Within ML-r2SCAN, the (11-23) surface of AcThB4C2 [R-3m] is found to have a work function Φ of 2.8 eV.